ML-r²SCAN+U and HSE06 gives SrV5Fe2Mo3O18 (R3) a maximum longitudinal piezoelectric stress coefficient of 0.5 C/m².
ML-r²SCAN+rVV10 with HSE06 band edges predicts that a film of cubic NaCl (100) on tetragonal BaZrN₂ (001) has an electron barrier from BaZrN₂ into NaCl of 1.2 eV.
ML-DFT-r2SCAN gives rhombohedral Ga₂ScNdGe (R3m) a theoretical density of 6.2 g/cm³.
ML-DFT-r2SCAN gives orthorhombic CdNa₂SiSe₂S₂ (Fmm2) a Frohlich constant for electrons of 1.4.
ML-r²SCAN+rVV10 predicts that orthorhombic C₆H₆AgClO₄ (Cmcm) has an average volume per atom of 10.1 Å3/atom.
ML-DFT-r2SCAN predicts that ZnSO4 (Cmcm) has an average LO phonon energy of 53 meV.
ML-r²SCAN+rVV10 gives ZnMo2Se6 (P-6m2) a density of states effective mass of holes of 2.3 m0.
ML-r²SCAN shifted to the HSE06 gap predicts that monoclinic WNb₂MgSr₆O₁₅ (C2/m) has an index of refraction at 589 nm of 2.1.
ML-r²SCAN with HSE06 band edges gives Fe on Mg's site in Li2MgSi (P-43m) (in the growth that favours it most) (remark: further charges may be stable) a formation energy E_f of the defect with charge +1 for a Fermi level at the top of the valence band of 1.0 eV.
ML-r²SCAN+rVV10 gives sulvanite-type Cu₃VSe₄ (110) covered by B1 CdO (100) an interface dipole of -0.5 eV.
ML-r²SCAN+rVV10 gives monoclinic Ge₆H₈LiN₃O₂ (P2₁) a stiffness matrix element C44 of 10 GPa.
ML-r²SCAN+U predicts that monoclinic InCoTeO₆ (C2/c) has a logarithmic derivative of the magnetic moment with respect to volume of 0.1.
ML-DFT-r2SCAN predicts that Y4Co2Pd (R-3m) has a bulk-to-shear modulus ratio of 2.1.
ML-DFT-r2SCAN gives monoclinic Ga₂ZnO₂S₂ (C2) (temp. 300 K) a lattice heat conductivity of 14 W/(m·K).
ML-DFT-r2SCAN predicts that rhombohedral Ag₂Pd₇Ca₃ (R3̄m) has a fraction of incident sunlight absorbed by an opaque specimen of 39 %.
ML-r²SCAN+rVV10 predicts that tetragonal Cs₅MnS (P4/mmm) has a magnetization M of 0.00 Bohr magnetons per atom.
ML-r²SCAN+rVV10 gives orthorhombic RuSnSr₃O₄ (Imma) an elastic anisotropy index Aᵁ of 0.7.
ML-DFT-r2SCAN gives orthorhombic Ca₂Sb₂O₇ (Imma) a vibrational Helmholtz free energy at 1000 K of -209 meV/atom.
ML-r²SCAN with HSE06 band edges gives the Ca vacancy in monoclinic Ta₂CaO₆ (C2/m) (defect formation energy minimized over growth conditions) (remark: further charges may be stable) a formation energy E_f of the defect with charge +1 for a Fermi level at the top of the valence band of 3.5 eV.
ML-r²SCAN shifted to the HSE06 gap gives LiMgTa2HO4 (P-6c2) an index of refraction at 589 nm of 2.7.
ML-DFT-HSE06 predicts that cubic SnMg₆O₈ (Fm3̄m) has an estimated band gap with SOC of 5.6 eV.
ML-r²SCAN+U gives orthorhombic SnInNb₆Ba₈O₂₄ (Pmmm) an average sound speed v_avg of 3.9 km s⁻¹.
ML-r²SCAN+rVV10 gives orthorhombic BiSI (Pnma) a vibrational Helmholtz free energy at 298 K of -57 meV/atom.
ML-DFT-r2SCAN gives tetragonal CoAl₄GeB₂ (I4/mcm) a Fermi-level density of states g(E_F) in the presence of SOC of 0.26 per eV per atom.